## sodium triniobate (Ibam, #72), Na_Nb
ML-HSE06 results
remark: further charges may be stable
charge-state transition level (+/0) referenced to the VBM: 1.19 eV

## RuGe7O16 (Immm), Ru vacancy
ML-r²SCAN with HSE06 band edges results
remark: further charges may be stable
charge-state transition level (+/0) referenced to the VBM: 0.70 eV